Ba2Sc2O2S3 [C2/m, #12] | ML-r²SCAN+rVV10 | mean phonon frequency 230 1/cm
V2RhIr9 [P4/mmm, #123] | ML-r2SCAN | mean phonon frequency 157 1/cm
NaBi4F13 [I-4, #82] | ML-r2SCAN | mean phonon frequency 216 1/cm
ordered Hf0.5Zr0.5S3 [Pm, #6] | ML-r²SCAN+rVV10 | mean phonon frequency 238 1/cm
RuNO3 [Pnma, #62] | ML-r2SCAN | mean phonon frequency 501 1/cm
Ca2La2Tm2ZrO10 [P63/mmc, #194] | ML-r2SCAN | mean phonon frequency 296 1/cm
SrMg5Sc2Se4S5 [C2/m, #12] | ML-r2SCAN | mean phonon frequency 193 1/cm
IrPS [P21/c] | ML-r2SCAN | mean phonon frequency 304 1/cm
AgAl2 [Fm-3m] | ML-r2SCAN | mean phonon frequency 194 1/cm
YbSi6O8 [Imm2, #44] | ML-r2SCAN | mean phonon frequency 472 1/cm
Ti2Pd2InSb [I-42d, #122] | ML-r2SCAN | mean phonon frequency 167 1/cm
LiMnVF6 [P321, #150] | ML-r²SCAN+U | mean phonon frequency 289 1/cm
TiSiTe4 [Cmc21, #36] | ML-r²SCAN+rVV10 | mean phonon frequency 152 1/cm
Mn3PbO8 [P63mc] | ML-r²SCAN+U | mean phonon frequency 411 1/cm
Ba6Bi3As8Os2Pd3 [P-1, #2] | ML-r²SCAN+rVV10 | mean phonon frequency 117 1/cm
RuPS [P21/c, #14] | ML-r2SCAN | mean phonon frequency 308 1/cm